Estimates, from a fitted model

# ML-estimated band gap [electronvolts]; ML-estimated bulk modulus [gigapascals]; ML-estimated Debye temperature [kelvin]; ML-estimated formation enthalpy [eV/at.]; ML-estimated atomic volume [Å³]
S0.98Se0.02 2.63 10 183 -0.01 25.8
Pd0.95Pt0.05Se2 0.55 43 204 -0.29 21.0
Na2PtCl6 (space group #225) 2.01 18 178 -1.29 23.7
Rb2Tb2As2Se9 (space group #12) 1.60 24 170 -1.08 29.3
CsSnBiS4 1.81 21 171 -0.72 29.8
ZnAs1.99SiP0.01 1.83 76 350 -0.25 21.4
WS0.21Se1.79 1.66 54 240 -0.66 20.0
EuInO3 3.16 170 405 -2.72 13.53
Cs4HgI6 (space group P4/mnc) 3.28 10 84.0 -1.40 48.7
Fe2Se0.12O2.88 1.92 180 527 -1.63 10.39
Hg0.25Ca0.75Cr2O4 (space group #227) 2.35 180 487 -2.50 10.91
KIn0.8W1.2O6 (space group #227) 4.16 47 263 -2.15 17.18
BaBiBrO2 (space group #63) 3.51 40 188 -2.11 22.7
Al0.05Te2Ru0.95 0.39 110 322 -0.41 22.1
RbNiPb4I7Se2 1.47 16 112 -0.64 36.0
Cs2DyTe4Ag3 1.55 25 143 -0.93 33.4
Ba6Sn0.5Ru0.5Nb4O18 2.39 120 391 -3.05 14.35
Ag2Fe2GeO6 2.06 140 352 -1.35 12.22
InAs0.63P0.37 0.72 62 261 -0.33 26.9
In1.47Cu0.53Se2.5 1.03 39 201 -0.58 26.4
TiGe2Sb2S7 1.31 31 245 -0.62 23.0
K2BaSiS4 4.23 27 229 -1.66 27.1
O0.3Se0.7 2.25 15 169 -0.31 23.1
Li6Zn3Si5Se12S4 3.27 36 259 -0.97 22.2